Properties predicted by machine learning for real and hypothetical materials.

ML-HSE run on Rb2PbBr6 (Fm-3m) finished: predicted electronic band gap Eg with SOC included = 1.00 eV
ML-r²SCAN run on MnPd12F3 (P4/mmm) finished: predicted electronic band gap Eg with SOC included = 0.01 eV
ML-r²SCAN run on HfZr2Ru5Si2 (P4/mbm) finished: predicted electronic band gap Eg with SOC included = 0.00 eV
ML-HSE run on Na6Li16CaP8 (Fm-3m) finished: predicted electronic band gap Eg with SOC included = 1.95 eV